Estimated by a model fitted to DFT

Compound; Space group; Case; Method; Remark; Result
β-Ga2O3; -; Zr_Ga substitutional defect with Se substituting for O as its nearest neighbour; ML-HSE06; shallow levels aren't counted; ε(+3/+1) measured down from the conduction band edge 3.05 eV
zinc-blende ZnSe; -; Co_i(+1); surrogate r2SCAN; -; migration barrier 0.44 eV
wurtzite AlN; P63mc; O atom at an interstitial site beside Li replacing an Al atom; ML-estimated HSE06; shallow levels aren't counted; transition level for -1/-2 relative to the VBM 2.23 eV
diamond; -; nearest-neighbour configuration of an interstitial Cl atom and a single As atom replacing C; ML-estimated HSE06; -; binding energy (positive if they attract) (between neutral defects) 2.28 eV
CaF2; -; interstitial Au atoms in the -1 charge state, fluorite-type; estimated r2SCAN; -; long-range migration barrier 1.06 eV
SiC; P63mc; +1 state of the Nb interstitial, 4H; ML-predicted r2SCAN; -; activation energy for migration 2.79 eV
wurtzite BeO; P63mc; yttrium in place of one beryllium atom next to the beryllium vacancy; ML-HSE06; -; binding energy (positive if they attract) (Y_Be(+1) + v_Be(-1) → Y_Be–v_Be(0)) 1.77 eV
silicon; -; -1 state of vacancy-assisted C on Si sites (with V_Si); surrogate r2SCAN; -; energy barrier for diffusion (excluding formation) 2.66 eV
quartz (SiO2); P3221; Ga on Si's site next to Sc on Si's site; ML-estimated HSE06; shallow levels aren't counted; ε(+1/0) − E_V 0.53 eV
germanium; -; Zn on Ge's site next to interstitial N; ML-predicted HSE06; -; neutral complex dissociation energy 1.35 eV
zinc-blende ZnS; F-43m; P on Zn's site next to interstitial Cu; surrogate HSE06; -; binding energy for E_F pinned at the valence band's top -0.43 eV
tetragonal strontium titanate; -; complex formed by an Al-for-Ti substitution and vanadium in an interstitial position; ML-predicted HSE06; -; complex binding energy for Al_{Ti}⁻ + vanadium_{i}⁰ ⇌ (Al_{Ti}–vanadium_{i})⁻ (positive means attraction) 0.19 eV
In0.5Ga0.5As, with In and Ga in alternate (001) planes (the real alloy is mostly random); -; substitutional N on the As site and an extra N atom between lattice sites side by side; ML-HSE06; -; binding energy (positive if they attract) (Fermi level at the conduction band's bottom) 0.97 eV
monoclinic HfO2; -; carbon at a hafnium site next to a manganese atom at an interstitial site; surrogate HSE06; shallow levels aren't counted; distance of the -4/-5 level below the conduction band 0.16 eV
h-BN; P63/mmc; complex of O on the N site and W in place of one B atom; ML-HSE06; -; complex binding energy for total charge +2 -0.41 eV
wurtzite GaN; P63mc; Nb at a site normally held by Ga adjacent to one Ca atom in place of a host Ga atom; estimated HSE06; -; binding energy (positive if they attract) (Ca_Ga(-1) + Nb_Ga(+2) → Ca_Ga–Nb_Ga(+1)) 1.23 eV